Surrogate-model predictions

estimated r2SCAN+rVV10 predicts that the MgAu(100) (Pm-3m)/Na(111) (Im-3m) interface has a work of separation of 1.56 J/m².

estimated r2SCAN+rVV10 gives the Fe(111) (Im-3m)/Rh(100) (Fm-3m) interface a work of separation of 4.58 J/m².

estimated r2SCAN+rVV10 gives the Li(110) (Im-3m)/MgTa2O6(101) (P42/mnm) interface (remark: this method failed a lab check: work of separation) a work of separation of 1.72 J/m².

estimated r2SCAN+rVV10 gives the InP(100) (F-43m)/TiPtGe(100) (F-43m) interface a work of separation of 3.09 J/m².

estimated r2SCAN+rVV10 predicts that the NbB2(0001) (P6/mmm)/ZrB12(111) (Fm-3m) interface has a work of separation of 7.95 J/m².

estimated r2SCAN+rVV10 gives the Ba2NF(0001) (R-3m)/Rb2PtCl6(111) (Fm-3m) interface a work of separation of 0.56 J/m².

estimated r2SCAN+rVV10 predicts that Pnma Pd3B(001) on R-3m Sr3V2O8(01-12) (remark: this method failed a lab check: work of separation) has a work of separation of 1.19 J/m².

estimated r2SCAN+rVV10 predicts that the Mo2GaC(0001) (P63/mmc)/NdCd(110) (Pm-3m) interface has a work of separation of 3.32 J/m².

estimated r2SCAN+rVV10 predicts that the CuAl(001) (C2/m)/NaLuS2(10-14) (R-3m) interface (remark: this method failed a lab check: work of separation) has a work of separation of 1.01 J/m².

estimated r2SCAN+rVV10 gives Pm-3m TiRe(110) on R-3m RbDyO2(10-14) (remark: this method failed a lab check: work of separation) a work of separation of 1.4 J/m².

estimated r2SCAN+rVV10 predicts that Ag(001) on Mo-ended Mo3Si(110) (A15 structure) (remark: this method has passed no lab check, and failed one on pairs that react) has a work of separation of 2.63 J/m².

estimated r2SCAN+rVV10 predicts that the Pd5B2(100) (C2/c)/W2B(101) (I4/mcm) interface has a work of separation of 4.15 J/m².